Learned estimates of DFT results for real and hypothetical materials (not first-principles results)

| formula | theory | remark | static dielectric constant |
|---|---|---|---|
| amorphous Zr76Ti9Ni8Al7 oxide | ML-r²SCAN | a learned potential made the glass | 22.7 |